Machine-learning estimates, not calculations

Calculations on a Mg_Al substitution beside Fe at an Al site in α-Al2O3 (space group R-3c) with ML-HSE06 (remark: shallow levels aren't counted) yield a +1/0 transition level relative to the CBM (downward) of 7.26 eV.